Calculated results with some random noise added

{"formula": "wurtzite GaN", "case": "Ga-site vacancy paired with F in an interstitial position", "xc": "approximate HSE", "remark": "v_Ga–F_i can rearrange into a lower defect", "(-/2-) thermodynamic transition level above the valence band edge [eV]": 2.25}
{"formula": "ordered Hf0.5Zr0.5O2", "sg": "Pc, No. 7", "case": "La atom occupying a Zr lattice site paired with a Sc atom occupying a Hf lattice site, long-range-ordered alloy", "xc": "approximate HSE", "remark": "the host may rearrange around La_Zr–Sc_Hf(+1)", "(+/0) thermodynamic transition level above the valence band edge [eV]": 0.12}
{"formula": "3C-SiC", "case": "N atom occupying a C lattice site paired with a P atom occupying a Si lattice site", "xc": "approximate HSE", "(2+/0) thermodynamic transition level above the valence band edge [eV]": 2.12}
{"formula": "diamond cubic Si", "case": "Ge on a lattice site paired with a Si self-interstitial", "xc": "approximate HSE", "(0/-) thermodynamic transition level above the valence band edge [eV]": 1.19}